Q: What does ML-r2SCAN give for the (150) surface of LaCrAs2 (Cmcm)?
A: The work function is 3.73 eV.

Q: What does ML-r2SCAN give for Sr on H-terminated diamond(001)?
A: The interfacial energy γ is 0.46 J/m2.